* rhombohedral Mo7Ti [R-3m], (12-38) surface plane: ML-r2SCAN+rVV10 electron work function 4.02 eV
* Bi (0001)/TiSi2 (111) (C49 type): ML-r2SCAN+rVV10 (remark: this method failed a lab check) ideal work of separation (W_sep) 0.66 J m-2